ML estimates for real and hypothetical materials

Formula, Symmetry, System, Functional, Ionization energy [eV]
InGdSe4, P4/nbm, "(210) surface, from the bulk band edges", ML-r2SCAN+rVV10, 5.20
Zn2InNbN4, No. 31, "(110) slab, from the bulk band edges", ML-HSE06, 5.99
BaLaCuTe3, No. 11, "(10-3) slab, from the bulk band edges", ML-r2SCAN, 4.39
Ra3Si2As4, C2/c, "(011) surface, from the bulk band edges", ML-HSE06, 3.37